Learned estimates of DFT results for real and hypothetical materials:

Calculations on BiCdRh (F-43m, No. 216) with ML-r2SCAN yield a room-temperature resistivity of 17.0 μΩ cm.

With ML-PBEsol with spin–orbit coupling, we obtain for In2Ba2Ge (C2/m, No. 12) a room-temperature resistivity of 107 μΩ cm.